Surrogate-model predictions

compound & theory & remark & work of separation [J/m²] \\
\hline
Pnma IrSi(010) on P-3m1 CaMg2Sb2(0001) & ML-r2SCAN+rVV10 & this method failed a lab check: work of separation & 1.47 \\
cubic MgPd (110) on a hexagonal Re (10$\bar{1}$0) substrate & ML-r2SCAN+rVV10 & - & 3.35 \\
TiN (001)/B-terminated MoB$_{2}$ (0001) & ML-r2SCAN+rVV10 & this method has passed no lab check, and failed one on pairs that react & 2.24 \\
Cmcm CaAg(010) on R-3m Ge4As2Te7(0001) & ML-r2SCAN+rVV10 & this method failed a lab check: work of separation & 1.1 \\
bcc Na (100) on a marcasite-type NiSb$_{2}$ (101) substrate & ML-r2SCAN+rVV10 & - & 1.19 \\
orthorhombic TiGe$_{2}$ (010) on a tetragonal AgInSe$_{2}$ (110) substrate & ML-r2SCAN+rVV10 & this method failed a lab check: work of separation & 0.97 \\
I4/mmm La2BiO2(101) on R-3m Y2C(0001) & ML-r2SCAN+rVV10 & - & 1.81 \\
Pt (001)/SnO$_{2}$ (100) & ML-r2SCAN+rVV10 & this method failed a lab check: a work of adhesion's change between two substrates & 1.76 \\